Learned estimates of DFT results for possibly hypothetical materials (not first-principles results)

the HgS–ZnCdS (37.5% Zn) heterointerface, pseudomorphic on MgS0.6875Se0.3125(110) was studied in ML-HSE06 + SOC (remark: this method failed a lab check), where its valence band lineup (HgS measured from Zn0.375Cd0.625S) equals 0.74 eV. Within ML-HSE06 + SOC, the InGaAs (75% In)–GaAs heterointerface, pseudomorphic on GaAs0.8125Sb0.1875(001) (remark: this method failed a lab check) is found to have a valence band lineup (In0.75Ga0.25As measured from GaAs) of 0.14 eV. a-Co43Fe19Nb27Ta11 was studied in ML-r²SCAN (remark: a learned potential made the glass; the modulus is about 15% above a fully relaxed glass's), where its E equals 147 GPa. Within ML-r²SCAN with HSE06 band edges, O vacancy in Sr2BiRu2O8 (R32) (in the growth that favours it most) (remark: further charges may be stable) is found to have an E_form (E_F at midgap) of 1.31 eV. V7GaCo8Ir8W8 (Pmm2) was studied in ML-r²SCAN, where its resistivity ρ at 300 K equals 38.4 μΩ-cm. Within ML-r²SCAN+rVV10 with HSE06 band edges, 1L Bi2Se3/Mg(10-10) (remark: this method failed a lab check) is found to have a φ_Bn of -0.87 eV. Within ML-HSE, the Ba4ErB3N4O4 (01-1) surface (P-1) (from the bulk band edges) (remark: 4f levels left out) is found to have an ionization energy of 3.80 eV. Within ML-r²SCAN, Cs3U2AgTeO3 (I4/mmm) is found to have an estimated E_gap of 0.00 eV.